# Approximate values from a learned model

ML-DFT (r2SCAN) predicts that Ni2Ge on an AlGaAs2(001) substrate has an interface energy per unit area of 1.16 J/m2.